These calculated values have been blurred a little, so none is exact

* o-hafnium oxide in #29, Sc–N complex (ScHf–NO): approximate DFT-HSE06 (remark: the host may rearrange around N_O–Sc_Hf(+4); N_O–Sc_Hf(+4) may not be converged; the host may rearrange around N_O(+5); N_O(+5) may not be converged) binding energy (positive if they attract) (N_O(+5) + Sc_Hf(-1) → N_O–Sc_Hf(+4)) 1.7 eV